Output of a DFT surrogate (not simulated directly)

Mo$_3$Te$_4$ (10$\bar{1}$1) on top of CaMg$_2$As$_2$ (0001) was studied in ML-r²SCAN+rVV10 (remark: this method failed a lab check), where its interface separation energy equals 0.7 J m-2.

the barium titanate/AgTa$_x$Nb$_{1-x}$O$_3$ (x = 0.5) heterojunction grown on KNbO$_3$(001) was studied in an ML model of a dielectric-dependent hybrid+SOC (remark: this method failed a lab check), where its valence-band edge of BaTiO$_3$ above that of AgTa$_{0.5}$Nb$_{0.5}$O$_3$ equals -0.4 eV.

Sr3Hf3ZnSO13 [I41/a] was studied in ML-r2SCAN meta-GGA, where its heat of formation equals -3.0 eV atom⁻¹.

Within ML-r²SCAN+rVV10, amorphous Si78Co22 oxynitride with 95% N (remark: a learned potential made the glass) is found to have a mass density (ρ) of 3.5 g/cm3.

Within ML-r²SCAN+rVV10, amorphous 63.4SiO$_2$·14.6B$_2$O$_3$·7.3Al$_2$O$_3$·14.6CaO (remark: a learned potential made the glass) is found to have an E$_{form}$ of -2.9 eV atom⁻¹.

Within ML-r2SCAN meta-GGA, BaGe$_4$Au$_8$ [No. 139] is found to have a heat of formation of -0.1 eV atom⁻¹.

a-Ge$_{0.93}$Mg$_{0.07}$O$_{1.31}$N$_{0.414}$ was studied in ML-HSE06 hybrid DFT (remark: a learned potential made the glass), where its predicted bandgap with tail states equals 3.5 eV.

Fe2Co8Rh [C2/m] was studied in ML-r2SCAN meta-GGA, where its free-carrier plasma frequency equals 5.9 eV.

Within ML-HSE06 hybrid DFT, Cd$_4$BeTe$_5$ [No. 160] is found to have an optical permittivity ε$_{opt}$ of 7.0.

Within ML-r2SCAN meta-GGA, CuMg2AlSe4 [Pmn21] is found to have a hole effective mass of 2.3 m_e.

H at an interstitial site in BaWTeO$_5$F$_2$ [No. 14] was studied in ML-HSE06 hybrid DFT (remark: further charges may be stable), where its acceptor level (0/-1) above E$_v$ equals 4.1 eV.

the TiZn$_3$/gallium antimonide (110) metal-semiconductor junction was studied in ML-r²SCAN with HSE06 band edges (remark: this method failed a lab check), where its φ$_{Bn}$ equals 0.3 eV.

Ru$_3$Cr/a-Al$_2$O$_3$, with 7 interfacial O atoms per nm² was studied in ML-r2SCAN meta-GGA (remark: a learned potential made the glass; this method failed a lab check), where its effective workfunction Φ$_{eff}$ equals 5.6 eV.

Within ML-r²SCAN+rVV10, amorphous 73.4SiO$_2$·13Ta$_2$O$_5$·13.6TiO$_2$ (remark: a learned potential made the glass) is found to have a mass density (ρ) of 3.6 g/cm3.

Within ML-r2SCAN meta-GGA, C3H5ClN4O4 [P21/c] (remark: without LO-TO splitting) is found to have a highest-frequency Γ mode without LO–TO splitting of 3355 1/cm.

Within ML-r2SCAN meta-GGA, BaZn$_2$(TaO$_4$)$_2$ [No. 9] is found to have a G of 40 GPa.